## LaCuHfSc in F-43m
ML-r2SCAN results
400–700 nm absorption cross section per volume of a sphere in water in the small-particle limit: 18.2 μm²/μm³

## SnYP in Cmcm
ML-r2SCAN results
400–700 nm absorption cross section per volume of a sphere in water in the small-particle limit: 15.6 μm²/μm³

## Sc4MnGa3 in P4/mmm
ML-r2SCAN results
400–700 nm absorption cross section per volume of a sphere in water in the small-particle limit: 14.9 μm²/μm³

## Pd₄In₄Al₂Mg₂Y in Immm
ML-r2SCAN results
400–700 nm absorption cross section per volume of a sphere in water in the small-particle limit: 18.9 μm²/μm³

## MgSr₂Ba₃ in Cmmm
ML-r2SCAN results
400–700 nm absorption cross section per volume of a sphere in water in the small-particle limit: 49.9 μm²/μm³

## Ni₁₁Zr₃B₄ in P6/mmm
ML-r2SCAN results
400–700 nm absorption cross section per volume of a sphere in water in the small-particle limit: 15.5 μm²/μm³

## Ta₃Ti₆Zn₆Si₃Ni₅ in P-4m2
ML-r2SCAN results
400–700 nm absorption cross section per volume of a sphere in water in the small-particle limit: 12.6 μm²/μm³

## ZnKFr₂F₆ in P-1
ML-r2SCAN results
400–700 nm absorption cross section per volume of a sphere in water in the small-particle limit: 3.84 μm²/μm³

## LaScS2 in R-3m
ML-r2SCAN results
400–700 nm absorption cross section per volume of a sphere in water in the small-particle limit: 49.4 μm²/μm³

## Rh₄Fe₂V₅Sc₃ in P-6m2
ML-r2SCAN results
400–700 nm absorption cross section per volume of a sphere in water in the small-particle limit: 11.4 μm²/μm³

## LaGa3Mg2 in P1
ML-r2SCAN results
400–700 nm absorption cross section per volume of a sphere in water in the small-particle limit: 11.7 μm²/μm³

## TiPt₂Au₂ in Immm
ML-r2SCAN results
400–700 nm absorption cross section per volume of a sphere in water in the small-particle limit: 9.7 μm²/μm³

## Pd₃MgLi₈Ba₂ in P4/mmm
ML-r2SCAN results
400–700 nm absorption cross section per volume of a sphere in water in the small-particle limit: 33.7 μm²/μm³

## ScMgSn in P63/mmc
ML-r2SCAN results
400–700 nm absorption cross section per volume of a sphere in water in the small-particle limit: 13.8 μm²/μm³

## PdAgSe₄ in P2/c
ML-r2SCAN results
400–700 nm absorption cross section per volume of a sphere in water in the small-particle limit: 16.5 μm²/μm³

## ZnPd₂InLa₂ in Ibam
ML-r2SCAN results
400–700 nm absorption cross section per volume of a sphere in water in the small-particle limit: 21.2 μm²/μm³

## AlNiTi in Pnma
ML-r2SCAN results
400–700 nm absorption cross section per volume of a sphere in water in the small-particle limit: 14.2 μm²/μm³

## Mg2Pd9Si in P4/mmm
ML-r2SCAN results
400–700 nm absorption cross section per volume of a sphere in water in the small-particle limit: 15.7 μm²/μm³

## AlZn₂Y₂ in Cmmm
ML-r2SCAN results
400–700 nm absorption cross section per volume of a sphere in water in the small-particle limit: 19.3 μm²/μm³

## BiSc₈Sb₅ in I-4
ML-r2SCAN results
400–700 nm absorption cross section per volume of a sphere in water in the small-particle limit: 12.7 μm²/μm³

## Ga₃ZnPt₄La₂ in P-4m2
ML-r2SCAN results
400–700 nm absorption cross section per volume of a sphere in water in the small-particle limit: 22.5 μm²/μm³

## HfTaInP in P-6m2
ML-r2SCAN results
400–700 nm absorption cross section per volume of a sphere in water in the small-particle limit: 12.1 μm²/μm³

## Sr₃ScNi₄Bi₂ in P-4m2
ML-r2SCAN results
400–700 nm absorption cross section per volume of a sphere in water in the small-particle limit: 18.7 μm²/μm³

## TaSi₃SnSbPd₄ in P-4m2
ML-r2SCAN results
400–700 nm absorption cross section per volume of a sphere in water in the small-particle limit: 13.1 μm²/μm³